Machine-learning estimates, not calculations

ML-predicted hybrid DFT (HSE06) run on α-quartz silica, Cu_i diffusion, net charge 0 finished: migration barrier = 0.13 eV
ML-hybrid DFT (HSE06) run on hafnium silicate [I41/amd, no. 141], Nb_Hf-Be_i complex (remark: shallow levels aren't counted) finished: trap level Et − Ev (-2/-3) = 6.92 eV
ML-hybrid DFT (HSE06) run on HZO [Pc, no. 7], As_O-Cd_Hf complex, chemically ordered alloy finished: association energy ((As_O–Cd_Hf)′′′ from As_O′ + Cd_Hf′′, > 0 is attractive) = 0.07 eV
estimated hybrid DFT (HSE06) run on InGaZnO4 [P2/m], Ca on In's site next to Hf on In's site, an ordered alloy finished: association energy (neutral pair from neutral constituents, > 0 is attractive) = 3.03 eV
estimated hybrid DFT (HSE06) run on hexagonal boron nitride, K_B-Si_B complex finished: association energy ((K_B–Si_B)• from K_B× + Si_B•, > 0 is attractive) = 1.25 eV
ML-predicted hybrid DFT (HSE06) run on monoclinic hafnium oxide, As_Hf-Cu_i complex (remark: shallow levels aren't counted) finished: trap depth Ec − Et (0/-2) = 1.21 eV
ML-estimated hybrid DFT (HSE06) run on theta-alumina, Lu_Al-Nb_Al complex (remark: shallow levels aren't counted) finished: trap level Et − Ev (+1/0) = 4.24 eV
ML-predicted hybrid DFT (HSE06) run on ceria (CeO2) [Fm-3m, no. 225], Hf_Ce-Si_Ce complex (remark: shallow levels aren't counted) finished: trap level Et − Ev (+1/0) = 0.85 eV